Within ML-r²SCAN, a dilute Te solute in Al in P63/mmc is found to have a heat of solution from its element of 1.70 eV. Within ML-r²SCAN, Sb at infinite dilution in Ti (titanium) in P6₃/mmc, hexagonal is found to have a heat of solution from its element of -1.33 eV. Pd at infinite dilution in Sn (tin) in I4₁/amd, tetragonal was studied in ML-r²SCAN, where its heat of solution from its element equals -0.49 eV. Within ML-r²SCAN, Sb at infinite dilution in face-centered cubic platinum is found to have a heat of solution from its element of -0.57 eV. A dilute Ir solute in Au in Fm-3m was studied in ML-r²SCAN, where its heat of solution from its element equals 1.30 eV. Within ML-r²SCAN, Mn at infinite dilution in β-cobalt is found to have a heat of solution from its element of 0.11 eV. Within ML-r²SCAN, a dilute Ta solute in Ru in P63/mmc is found to have a heat of solution from its element of -0.71 eV. Ga at infinite dilution in Zn (zinc) in I4/mmm, tetragonal was studied in ML-r²SCAN, where its heat of solution from its element equals 0.20 eV. Within ML-r²SCAN, Ir at infinite dilution in Gd (gadolinium metal) in P6₃/mmc, hexagonal is found to have a heat of solution from its element of -0.79 eV. Within ML-r²SCAN, Al at infinite dilution in bcc calcium is found to have a heat of solution from its element of 0.03 eV. Ta at infinite dilution in fcc palladium was studied in ML-r²SCAN, where its heat of solution from its element equals -2.93 eV. Dilute substitutional S in C (carbon) in P6₃/mmc, hexagonal was studied in ML-r2SCAN+rVV10, where its heat of solution from its element equals 2.64 eV.